Formula; Space group; System; Theory; Remark; Result
rhombohedral Ru9La5; R-3m; -; ML-r²SCAN; -; log moment slope with log volume 5.93
trigonal PdGaSbO6; P-31c; for T = 300 K; ML-r2SCAN+U; -; tunnelling percent of conductivity 1.9
triclinic SnMn2BaI8; P-1; -; ML-r2SCAN+rVV10; -; hole density of states mass 2.89 m_e
monoclinic BaMn2O9P2; C2; for T = 300 K; ML-r2SCAN+U; -; median lifetime (heat carriers) 6.1 ps
quartz-structured SiO2(0001) with an Al(111) overlayer; -; -; ML-r2SCAN+rVV10; this method failed a lab check; work of adhesion (at most twice the metal's surface energy) 0.228 J/m²
orthorhombic Ir4V2Ta; Immm; -; ML-r²SCAN; probably metallic, and in good metals electrons carry most of the heat; minimum lattice thermal conductivity 1.03 W/(m K)
tetragonal zinc silicate; P4322; -; ML-r²SCAN; -; elastic constant (C11) 275 GPa
monoclinic La4Sr3Te8; C2/m; -; ML-r2SCAN+rVV10; -; states at Fermi level with spin-orbit coupling 0.344 per eV per atom